Machine-learning estimates, not calculations

ZrSe₂(0001) with an Y₂C(0001) overlayer by ML-r2SCAN+rVV10 (remark: this method failed a lab check: work of separation) => work of separation W_sep 2.16 J m-2
Hf(10-11) with a TaC(100) overlayer by ML-r2SCAN+rVV10 => work of separation W_sep 3.69 J m-2